Estimates from a network trained on simulations for known or invented materials (not simulated directly).

ML-r²SCAN+rVV10 with HSE06 band edges run on Ta(110) on CeO2(111) (fluorite structure) finished: Φ_Bn = 0.65 eV
ML-r²SCAN+rVV10 with HSE06 band edges run on K(110) on LiF(001) (rock salt structure) finished: Φ_Bn = 4.22 eV